Estimated by a model fitted to DFT

Calculations on Sn replacing a Si atom beside Hf at a Si site in β-Si3N4 with ML-HSE06 (remark: shallow levels aren't counted) yield a ε(0/-2) above the valence band maximum of 3.99 eV. With surrogate HSE06, we obtain for substitutional Sc on the Zr site as a nearest neighbour of one Fe atom in an interstitial position in HfZrO4 (Pc) (an ordered alloy) an association energy for Sc_Zr(-1) + Fe_i(+1) → Sc_Zr–Fe_i(0) of 0.38 eV. Calculations on Nb on Si's site next to Nb on Si's site in α-quartz SiO2 with ML-estimated HSE06 (remark: shallow levels aren't counted) yield a ε(0/-1) − E_V of 5.82 eV. With ML-estimated HSE06, we obtain for the In-on-La substitution directly beside a single F interstitial in hexagonal La2O3 a binding energy (positive if they attract) (In_La(-2) + F_i(-1) → In_La–F_i(-3)) of 0.18 eV.